Formula & Space group & Case & Method & Remark & (-/0) level relative to the valence band maximum [eV] \\
\hline
As2SeS2 & P21/c, #14 & point defect Sn_As & ML-HSE06 & further charges may be stable & 0.73 \\
Cu2CdGeTe2Se2 & C2, #5 & point defect Br_Te & ML-HSE06 & further charges may be stable & 0.79 \\
Sr2Sn & Pnma, #62 & point defect Li_Sr & ML-r2SCAN with HSE06 band edges & further charges may be stable & 0.00 \\
CuZnVO4 & Cmcm, #63 & point defect Cu_Zn & ML-DD-RSH-CAM & further charges may be stable & 2.44 \\
BaGaSnH & P3m1, #156 & point defect K_Ba & ML-DD-RSH-CAM & further charges may be stable & 0.00 \\
Na4Ga2S5 & P21/c, #14 & point defect H_i & ML-r2SCAN+rVV10 with HSE06 band edges & further charges may be stable & 2.20 \\
ordered Sr0.5Ca0.5P & P-62m, #189 & point defect Se_P & ML-HSE06 & further charges may be stable & 0.41 \\
BaGa(BO3)F2 & P63/m & Ag on O's site & ML-r2SCAN with HSE06 band edges & further charges may be stable & 4.51 \\